# Approximate values from a learned model for real and hypothetical materials

Q: What does ML-r2SCAN give for Li2AgSn2 (I41/amd)?
A: The sunlight absorbed by an opaque piece is 48.1 %.

Q: What does ML-r2SCAN give for Y2Re3B6 (Cmmm)?
A: The sunlight absorbed by an opaque piece is 50.4 %.

Task: estimate the ML-r2SCAN result for ZrIrP (P63/mmc).
Answer: sunlight absorbed by an opaque piece 47.5 %

Q: What does ML-r2SCAN give for VGa2Al (P4/mmm)?
A: The sunlight absorbed by an opaque piece is 46.2 %.

Q: What does ML-r2SCAN give for Lu2HfN2 (R-3m)?
A: The sunlight absorbed by an opaque piece is 46.6 %.

Task: estimate the ML-r2SCAN result for Ba2Au3Be2 (C2/m).
Answer: sunlight absorbed by an opaque piece 42.3 %

Task: estimate the ML-r2SCAN result for Ca4PdAu5 (P4/mmm).
Answer: sunlight absorbed by an opaque piece 34.5 %

Q: What does ML-r2SCAN give for YMgZn2Rh3Au3 (Pmmm)?
A: The sunlight absorbed by an opaque piece is 39.2 %.

Q: What does ML-r2SCAN give for ZnCaAlGeN (P21/m)?
A: The sunlight absorbed by an opaque piece is 61.0 %.

Task: estimate the ML-r2SCAN result for Ta5Nb12V15 (R3m).
Answer: sunlight absorbed by an opaque piece 36.3 %

Task: estimate the ML-r2SCAN result for Ni4GaSi7 (R3m).
Answer: sunlight absorbed by an opaque piece 45.6 %

Q: What does ML-r2SCAN give for Y6CuIr5 (Immm)?
A: The sunlight absorbed by an opaque piece is 38.1 %.

Q: What does ML-r2SCAN give for Ca2IrCu6 (P-3m1)?
A: The sunlight absorbed by an opaque piece is 35.2 %.

Task: estimate the ML-r2SCAN result for La2Ag6Cu (P-3m1).
Answer: sunlight absorbed by an opaque piece 34.0 %

Q: What does ML-r2SCAN give for ZrScRuPd (F-43m)?
A: The sunlight absorbed by an opaque piece is 42.2 %.

Q: What does ML-r2SCAN give for Ti8C4OLa3 (R-3m)?
A: The sunlight absorbed by an opaque piece is 46.4 %.

Task: estimate the ML-r2SCAN result for Ni2Sn2Sb (P21/m).
Answer: sunlight absorbed by an opaque piece 34.4 %

Task: estimate the ML-r2SCAN+rVV10 result for Sr4Mg3Ga5 (P63/mmc).
Answer: sunlight absorbed by an opaque piece 38.7 %

Task: estimate the ML-r2SCAN+rVV10 result for Ga2RhO6 (R3).
Answer: sunlight absorbed by an opaque piece 67.8 %

Task: estimate the ML-r2SCAN result for ZrRhPdV (F-43m).
Answer: sunlight absorbed by an opaque piece 41.8 %

Task: estimate the ML-r2SCAN result for CoCu4SiP11 (P31m).
Answer: sunlight absorbed by an opaque piece 56.8 %

Task: estimate the ML-r2SCAN result for ScRhIrTi (F-43m).
Answer: sunlight absorbed by an opaque piece 44.9 %

Task: estimate the ML-r2SCAN result for ScAlIn2 (P4/mmm).
Answer: sunlight absorbed by an opaque piece 36.4 %

Q: What does ML-r2SCAN give for Ba2Ga2FeCu2Si (Pm)?
A: The sunlight absorbed by an opaque piece is 47.9 %.

Q: What does ML-r2SCAN give for MnAuP (Pmc21)?
A: The sunlight absorbed by an opaque piece is 48.5 %.

Q: What does ML-r2SCAN give for La2Ni3RhY4 (P-4m2)?
A: The sunlight absorbed by an opaque piece is 42.5 %.

Q: What does ML-r2SCAN give for CuW4Si10 (I4/mmm)?
A: The sunlight absorbed by an opaque piece is 54.5 %.

Task: estimate the ML-r2SCAN result for Nb5Mo4Pt (P4/mmm).
Answer: sunlight absorbed by an opaque piece 32.9 %

Task: estimate the ML-r2SCAN+rVV10 result for Zr4SiTe4 (C2/m).
Answer: sunlight absorbed by an opaque piece 56.8 %

Q: What does ML-r2SCAN give for Zr3Zn4Al2 (C2/m)?
A: The sunlight absorbed by an opaque piece is 48.8 %.

Task: estimate the ML-r2SCAN result for Y3CS2 (Immm).
Answer: sunlight absorbed by an opaque piece 60.3 %

Q: What does ML-r2SCAN give for TaMnHfIr (F-43m)?
A: The sunlight absorbed by an opaque piece is 45.8 %.